crystal; symmetry; method; shear modulus G [GPa]
cubic intermetallic Rh₃Sn; Pm-3m, No. 221; ML-r2SCAN meta-GGA; 92
monoclinic strontium technetium oxide (Sr₃TcO₆); P2₁/c, No. 14; ML-r2SCAN meta-GGA; 46.8
rhombohedral Pb₉Er₂S₆Br₆Cl₄; R3, No. 146; ML-r2SCAN meta-GGA; 11.1
orthorhombic GdBiTeO₆; Pmmn, No. 59; ML-r2SCAN meta-GGA; 63
Ba2Ca6Se3I10; Imm2; ML-r²SCAN+D4; 11.5
triclinic intermetallic Be₂FeNi₂Pt₂; P-1, No. 2; ML-r2SCAN meta-GGA; 77
Gd4Cd2Co2ICl; C2; ML-r2SCAN meta-GGA; 20.8
orthorhombic lithium mercury tin selenide (Li₂HgSnSe₄); Pmn2₁, No. 31; ML-r²SCAN+rVV10; 12.6